# A fitted model's guesses for real and hypothetical materials

When Y3Ag4Al4 (space group Immm) is calculated with ML-r2SCAN, the dip reflectivity R$_{dip}$ is 38.0 %.

When Pd$_2$Ir$_2$In$_5$La$_9$ (space group P4$_2$/nmc) is calculated with ML-r2SCAN, the dip reflectivity R$_{dip}$ is 47.3 %.